Task: estimate the ML-r²SCAN result for yttrium iridium silicide (Y2Ir12Si7) [P-3, No. 147].
Answer: estimated band gap Eg 0.00 eV

Task: estimate the ML-r²SCAN result for bismuth zinc manganese oxide (BiZn3Mn4O12) [Im-3, No. 204].
Answer: estimated band gap Eg 0.00 eV

Task: estimate the ML-r2SCAN+rVV10 result for C13H15PO4Cd [P-1, No. 2].
Answer: estimated band gap Eg 3.79 eV

Task: estimate the ML-r²SCAN result for Cu1 O5 S2 [P21/c, No. 14].
Answer: estimated band gap Eg 1.34 eV